Rough figures, taken from calculations and perturbed at random.

The predicted conduction band step from HfS3 to TeO2 for TeO2/HfS3 bilayer, using approximate r2SCAN+rVV10 with HSE06 band edges, is about 0.83 eV.
The approximate r2SCAN+rVV10 with HSE06 band edges number for the conduction band step from HfSeS to WSTe of WSTe/HfSeS bilayer (remark: unreliable, as it has next to no gap) is about 1.34 eV.
At the approximate r2SCAN+rVV10 with HSE06 band edges level, the conduction band step from Bi2Te2Se to PtSe2 for PtSe2/Bi2Te2Se bilayer is about 0.84 eV.
Modelling WSeTe/PtTe2 bilayer with approximate r2SCAN+rVV10 with HSE06 band edges, one finds that the conduction band step from PtTe2 to WSeTe is about 1.03 eV.
The approximate r2SCAN+rVV10 with HSE06 band edges number for the conduction band step from MoSe2 to PtTeS of PtTeS/MoSe2 bilayer is -0.89 eV.
The approximate r2SCAN+rVV10 with HSE06 band edges number for the conduction band step from GaS to CaFI of CaFI/GaS bilayer is 1.6 eV.
